Output of a DFT surrogate for real and hypothetical materials (not calculations):

| compound | space group | case | method | remark | result |
|---|---|---|---|---|---|
| monoclinic Rb₃FeBi₅Pb₃F₂₆ | C2 | - | ML-r2SCAN+U | - | electron effective mass m* 3.0 m_e |
| Zr₅Ge₃/AlGaN₂(0001) | - | - | ML-r2SCAN with HSE06 band edges | this method failed a lab check | n-type SBH 0.90 eV |
| tetragonal NaAsTe₂ | I4₁md | temperature: 300 | ML-r2SCAN meta-GGA | - | isotropic average of the lattice thermal conductivity tensor at 300 K without isotopic disorder (phonon Boltzmann equation, r2SCAN meta-GGA) 0.71 W/m-K |
| trigonal Be₇I₂F₁₂ | P3̄m1 | (0001) surface | ML-r2SCAN meta-GGA | - | E_surf 0.04 J m⁻² |
| non-crystalline Ga₀.₅₁Mg₀.₃₄Y₀.₁₅O₁.₃₃ | - | - | an ML model of a learned potential | - | ρ 4.09 g/cm^3 |
| P6₃mc AlN(0001)A/P4₃2₁2 Cu₂S(102) stack | - | - | ML-r2SCAN+rVV10 with HSE06 band edges | - | valence band offset Ev(AlN) − Ev(Cu₂S) -1.92 eV |
| cubic CsGaO₂ | Fd3̄m | - | ML-r2SCAN meta-GGA | - | isotropic average of the lattice thermal conductivity tensor at 300 K without isotopic disorder (phonon Boltzmann equation, r2SCAN meta-GGA) 1.98 W/m-K |
| Pt(110)/arsenene monolayer | - | - | ML-r2SCAN+rVV10 | - | ideal work of separation (unrelaxed) 2.74 J m⁻² |
| cubic K₄SnSe₄ | P4̄3n | - | ML-HSE06 hybrid DFT | - | predicted VBM–CBM gap 2.99 eV |
| hexagonal Zn₇Nb₃O₁₂(SO₄)(OH)₃ | P6₃mc | - | ML-r2SCAN meta-GGA | - | electron effective mass m* 4.7 m_e |
| YVO4·2H2O | C2/c | - | ML-r2SCAN meta-GGA | - | optical dielectric constant calculated with r2SCAN 3.26 |
| monolayer SnS2 on Sb(01-12) | - | - | ML-r2SCAN+rVV10 | - | ideal work of separation (unrelaxed) 0.34 J m⁻² |